Surrogate-model predictions:

We ran ML-HSE06 with spin–orbit coupling on the interface of InP with Zn0.75Mg0.25S0.3125Te0.6875 on a (110) InP substrate (remark: this method failed a lab check) and found that its conduction band lineup (second layer measured from the first layer) is 0.66 eV. When the interface of ZnSSe (25% Se) with Al0.25Ga0.75As0.5Sb0.5 on a (001) AlAs substrate is calculated with ML-HSE06 with spin–orbit coupling (remark: this method failed a lab check), the conduction band lineup (second layer measured from the first layer) is 0.20 eV. When Al0.1875Ga0.8125As0.125Sb0.875/AlSb on InAs(001) is calculated with ML-HSE06 with spin–orbit coupling (remark: this method failed a lab check), the conduction band lineup (second layer measured from the first layer) is 0.38 eV. We ran ML-HSE06 with spin–orbit coupling on In0.75Ga0.25As0.6875P0.3125/In0.1875Al0.8125As0.3125Sb0.6875 on In0.125Al0.875As(001) (remark: this method failed a lab check) and found that its conduction band lineup (second layer measured from the first layer) is 0.58 eV. When the interface of Hg0.375Zn0.3125Mg0.3125S0.4375Se0.3125Te0.25 with In0.125Al0.875As0.9375Sb0.0625 on a (001) InP substrate is calculated with ML-HSE06 with spin–orbit coupling (remark: this method failed a lab check), the conduction band lineup (second layer measured from the first layer) is 0.75 eV. When the interface of HgCdSe (31.25% Hg) with In0.3125Al0.6875As0.5Sb0.5 on a (110) InP substrate is calculated with ML-HSE06 with spin–orbit coupling (remark: this method failed a lab check), the conduction band lineup (second layer measured from the first layer) is 1.26 eV. We ran ML-HSE06 with spin–orbit coupling on the interface of AlAsP (75% P) with Al0.1875Ga0.8125As0.3125P0.6875 on a (001) In0.25Ga0.75As substrate (remark: this method failed a lab check) and found that its conduction band lineup (second layer measured from the first layer) is 0.28 eV. When the interface of InP with AlGaAs (68.75% Al) on a (001) GaAs substrate is calculated with ML-HSE06 with spin–orbit coupling (remark: this method failed a lab check), the conduction band lineup (second layer measured from the first layer) is 0.46 eV. We ran ML-HSE06 with spin–orbit coupling on the interface of In0.6875Al0.0625Ga0.25As with In0.125Al0.875As0.625Sb0.375 on a (001) InP substrate (remark: this method failed a lab check) and found that its conduction band lineup (second layer measured from the first layer) is 0.96 eV. When Si0.28125Ge0.71875/Si0.96875Ge0.03125 on Si(110) is calculated with ML-HSE06 with spin–orbit coupling (remark: this method failed a lab check), the conduction band lineup (second layer measured from the first layer) is -0.11 eV. When the interface of Al0.375Ga0.625As0.6875P0.3125 with SiGe (50% Ge) on a (001) AlAs0.875P0.125 substrate is calculated with ML-HSE06 with spin–orbit coupling (remark: this method failed a lab check), the conduction band lineup (second layer measured from the first layer) is -0.39 eV. We ran ML-HSE06 with spin–orbit coupling on the interface of SiGe (25% Ge) with SiGe (65.625% Ge) on a (001) Si substrate (remark: this method failed a lab check) and found that its conduction band lineup (second layer measured from the first layer) is 0.16 eV. We ran ML-HSE06 with spin–orbit coupling on the interface of AlGaSb (56.25% Al) with In0.4375Al0.4375Ga0.125Sb on a (001) In0.25Al0.75Sb substrate (remark: this method failed a lab check) and found that its conduction band lineup (second layer measured from the first layer) is -0.07 eV. When In0.1875Ga0.8125As0.625P0.375/GaAs0.0625P0.9375 on GaAs(001) is calculated with ML-HSE06 with spin–orbit coupling (remark: this method failed a lab check), the conduction band lineup (second layer measured from the first layer) is 0.02 eV. When the interface of Al0.75Ga0.25As0.25Sb0.75 with In0.8125Al0.125Ga0.0625As0.875Sb0.125 on a (001) InAs0.75Sb0.25 substrate is calculated with ML-HSE06 with spin–orbit coupling (remark: this method failed a lab check), the conduction band lineup (second layer measured from the first layer) is -1.08 eV. When the interface of GaSb with In0.75Ga0.25As0.1875Sb0.8125 on a (001) GaP0.1875Sb0.8125 substrate is calculated with ML-HSE06 with spin–orbit coupling (remark: this method failed a lab check), the conduction band lineup (second layer measured from the first layer) is -0.48 eV. We ran ML-HSE06 with spin–orbit coupling on the interface of AlGaAs (50% Al) with GaP on a (001) In0.0625Ga0.9375As substrate (remark: this method failed a lab check) and found that its conduction band lineup (second layer measured from the first layer) is -0.37 eV. When In0.3125Ga0.6875As0.0625P0.9375/InP on Si0.9375Ge0.0625(110) is calculated with ML-HSE06 with spin–orbit coupling (remark: this method failed a lab check), the conduction band lineup (second layer measured from the first layer) is -0.44 eV. When the interface of MgSSe (87.5% Se) with AlP on a (110) GaP0.9375Sb0.0625 substrate is calculated with ML-HSE06 with spin–orbit coupling (remark: this method failed a lab check), the conduction band lineup (second layer measured from the first layer) is -0.18 eV. We ran ML-HSE06 with spin–orbit coupling on the interface of In0.4375Ga0.5625As0.625P0.375 with AlGaP (81.25% Al) on a (001) AlP substrate (remark: this method failed a lab check) and found that its conduction band lineup (second layer measured from the first layer) is -0.15 eV. We ran ML-HSE06 with spin–orbit coupling on the interface of Al0.375Ga0.625As0.875P0.125 with GaAsSb (31.25% Sb) on a (001) GaAs substrate (remark: this method failed a lab check) and found that its conduction band lineup (second layer measured from the first layer) is -0.26 eV. We ran ML-HSE06 with spin–orbit coupling on the interface of CdMgSe (87.5% Cd) with InAs on a (001) Al0.5Ga0.5Sb substrate (remark: this method failed a lab check) and found that its conduction band lineup (second layer measured from the first layer) is -0.44 eV. We ran ML-HSE06 with spin–orbit coupling on the interface of AlAsSb (43.75% Sb) with GaAsSb (56.25% Sb) on a (001) GaAs substrate (remark: this method failed a lab check) and found that its conduction band lineup (second layer measured from the first layer) is 0.19 eV. We ran ML-HSE06 with spin–orbit coupling on the interface of GaAsSb (43.75% Sb) with In0.3125Ga0.6875As0.6875P0.3125 on a (001) AlAs0.5625P0.4375 substrate (remark: this method failed a lab check) and found that its conduction band lineup (second layer measured from the first layer) is -0.22 eV. When the interface of Hg0.5Zn0.0625Cd0.4375Se0.4375Te0.5625 with AlAsSb (87.5% Sb) on a (001) CdTe substrate is calculated with ML-HSE06 with spin–orbit coupling (remark: this method failed a lab check), the conduction band lineup (second layer measured from the first layer) is 1.08 eV. When the interface of GaP with InGaP (93.75% In) on a (001) AlAs0.8125P0.1875 substrate is calculated with ML-HSE06 with spin–orbit coupling (remark: this method failed a lab check), the conduction band lineup (second layer measured from the first layer) is -0.18 eV. When Al0.1875Ga0.8125N/In0.25Al0.3125Ga0.4375N on GaN(0001) is calculated with ML-HSE06 with spin–orbit coupling (remark: this method failed a lab check), the conduction band lineup (second layer measured from the first layer) is -0.53 eV. We ran ML-HSE06 with spin–orbit coupling on AlAs0.8125Sb0.1875/AlAs0.6875Sb0.3125 on Ge(110) (remark: this method failed a lab check) and found that its conduction band lineup (second layer measured from the first layer) is -0.04 eV. When the interface of ZnS with AlAs on a (001) ZnS substrate is calculated with ML-HSE06 with spin–orbit coupling (remark: this method failed a lab check), the conduction band lineup (second layer measured from the first layer) is -0.45 eV. We ran ML-HSE06 with spin–orbit coupling on the interface of InGaAs (50% In) with GaAsSb (37.5% Sb) on a (110) GaAs substrate (remark: this method failed a lab check) and found that its conduction band lineup (second layer measured from the first layer) is 0.38 eV. When the interface of AlAsP (6.25% P) with InAlP (75% In) on a (001) AlP substrate is calculated with ML-HSE06 with spin–orbit coupling (remark: this method failed a lab check), the conduction band lineup (second layer measured from the first layer) is 0.16 eV. We ran ML-HSE06 with spin–orbit coupling on the interface of CdSe with CdSTe (37.5% Te) on a (110) GaSb substrate (remark: this method failed a lab check) and found that its conduction band lineup (second layer measured from the first layer) is 0.18 eV.